Task: estimate the ML-DFT (r2SCAN) result for a neutral vacancy on the iridium sublattice (V_Ir) in intermetallic LaIrAl in Pnma (Ir-rich growth conditions).
Answer: defect formation energy 2.31 eV

Task: estimate the ML-DFT (r2SCAN) result for a neutral vacancy on the boron sublattice (V_B) in B32Mn3Pd21Sc7Zr in R32 (B-rich growth conditions).
Answer: defect formation energy 0.53 eV

Task: estimate the ML-DFT (r2SCAN) result for a neutral Si vacancy in Rh2Si in Pnma (Si-rich).
Answer: defect formation energy 3.66 eV

Task: estimate the ML-r2SCAN+rVV10 result for a neutral vacancy on the europium sublattice (V_Eu) in CsEuO2 (cesium europium oxide) in R-3m (Eu-rich growth conditions).
Answer: defect formation energy 8.62 eV

Q: What does ML-r2SCAN+rVV10 give for a neutral vacancy on the aluminum sublattice (V_Al) in Hf2Pd2AlSb (hafnium palladium aluminum antimonide) in I-42d (Al-rich growth conditions)?
A: The defect formation energy is 4.02 eV.

Task: estimate the ML-DFT (r2SCAN) result for a neutral vacancy on the silicon sublattice (V_Si) in hafnium orthosilicate (HfSiO4) in P2_1/c (Si-rich growth conditions).
Answer: defect formation energy 13.35 eV

Task: estimate the ML-DFT (r2SCAN) result for a neutral vacancy on the copper sublattice (V_Cu) in intermetallic Cu9Ga2Al in P4/mmm (Cu-rich growth conditions).
Answer: defect formation energy 0.71 eV

Q: What does ML-DFT (r2SCAN) give for a neutral vacancy on the indium sublattice (V_In) in intermetallic BaAlIn4 in Pmma (In-rich growth conditions)?
A: The defect formation energy is 0.30 eV.